Read every value below as a machine-learned estimate of what the stated method would give, not as a calculation or measurement. Some random noise has been added.

For a system consisting of an interface holding F at a dose of 9.1e14 cm^-2 between In(101) and TiSi-terminated Ti₅Si₃(0001) (remark: this method has passed no lab check, and failed one on pairs that react), the estimated r²SCAN+rVV10 relaxed work of separation (cost per unit area of detaching the film, with the impurity on the more favourable face) is 0.97 J m⁻².
In the estimated r²SCAN+rVV10 description of ε-TaN-structured TaN(10-11) covered first with F impurities at 3.6e14 cm⁻² and then with TiN(001) (remark: this method has passed no lab check, and failed one on pairs that react), the relaxed work of adhesion is 1.2 J m⁻².
The entry for one Mo atom in an interstitial position at the Hf₅Ga₃/Si(100) interface (remark: an idealized interface) records the estimated DFT-r2SCAN segregation energy per atom (most stable interface position minus a position inside the semiconductor) as -3.24 eV.
The estimated DFT-HSE06 prediction for the pairing energy for neutral pair from neutral constituents (positive means attraction) of the nitrogen–palladium complex (NO–PdSn) in α-SnO is about 0.6 eV.
The entry for interstitial Al next to interstitial Sc in diamond cubic Si (Fd-3m) records the estimated DFT-HSE06 binding energy (positive if they attract) (between neutral defects) as 1.1 eV.
The estimated DFT-HSE06 data give the binding energy (positive if they attract) (between neutral defects) for Cu on Zr's site next to Re on Zr's site in ZrSiO4 (I41/amd) as 2.5 eV.
At the estimated DFT-r2SCAN level, the impurity-modified work of separation for YOF(0001) covered first with 2.7 F atoms per square nanometre and then with Bi(0001) (remark: not checked against measurements) is about 0.43 J m⁻².
Within estimated DFT-r2SCAN, the minimum segregation energy (interface minus semiconductor interior, at the most favourable site) for interstitial Zr at the boundary between Si(110) and a film of In (remark: an idealized interface) comes to -2.1 eV.
When the Co–N complex (Co_Si–N_i) in zincblende Si0.5Ge0.5 (F-43m, alloy with ordered site occupancy) is treated with estimated DFT-HSE06, the binding energy Eb (energy released on pairing) for neutral defects is 1.4 eV.
